Machine-learning estimates, not calculations

[estimated r2SCAN+rVV10] bcc Ta(111)/cubic Cs2GeF6(111) interface (remark: this method failed a lab check: work of separation): work of interfacial separation = 0.84 J m⁻²
[estimated r2SCAN+rVV10] monoclinic CoGe(001)/trigonal Zr5Te6(10-10) interface: work of interfacial separation = 2.36 J m⁻²
[estimated r2SCAN+rVV10] orthorhombic PtGeSe(010)/tetragonal PbClF(001) interface: work of interfacial separation = 0.46 J m⁻²
[estimated r2SCAN+rVV10] cubic YB6(110)/tetragonal CuAl2(110) interface: work of interfacial separation = 1.98 J m⁻²
[estimated r2SCAN+rVV10] cubic RbCaF3(100)/orthorhombic PtO2(110) interface: work of interfacial separation = 1.47 J m⁻²
[estimated r2SCAN+rVV10] body-centered tetragonal In(001)/rhombohedral GaBO3(10-11) interface (remark: this method failed a lab check: work of separation): work of interfacial separation = 0.92 J m⁻²
[estimated r2SCAN+rVV10] tetragonal Cu2WS4(001)/cubic FeS2(100) interface: work of interfacial separation = 0.74 J m⁻²
[estimated r2SCAN+rVV10] P-3m1 TiTe2(0001) on Cmce P(010) (remark: this method failed a lab check: work of separation): work of interfacial separation = 0.3 J m⁻²
[estimated r2SCAN+rVV10] MoSi2-type OsAl2(110)/cubic GaAs(110) interface: work of interfacial separation = 1.74 J m⁻²
[estimated r2SCAN+rVV10] hexagonal SrPd5(11-21)/β-ThCl4(101) interface (remark: this method failed a lab check: work of separation): work of interfacial separation = 0.74 J m⁻²
[estimated r2SCAN+rVV10] orthorhombic Pd7Se4(010)/rhombohedral RbSmO2(10-14) interface (remark: this method failed a lab check: work of separation): work of interfacial separation = 1.01 J m⁻²
[estimated r2SCAN+rVV10] La(001)/NbO(110) stack (remark: this method has passed no lab check, and failed one on pairs that react): work of separation (WoS) = 3.03 J m⁻²
[estimated r2SCAN+rVV10] L10 NbIr(100)/tetragonal CrO2(100) interface: work of interfacial separation = 3.9 J m⁻²
[estimated r2SCAN+rVV10] Nb(110) on LiYF4(112) (scheelite structure) (remark: this method failed a lab check: a work of adhesion's change between two substrates): work of separation (WoS) = 0.76 J m⁻²
[estimated r2SCAN+rVV10] zircon-type ZrSiO4(100)/cubic RbCaF3(110) interface: work of interfacial separation = 1.64 J m⁻²
[estimated r2SCAN+rVV10] tetragonal HfH2(101)/tetragonal SrO2(001) interface (remark: this method failed a lab check: work of separation): work of interfacial separation = 0.67 J m⁻²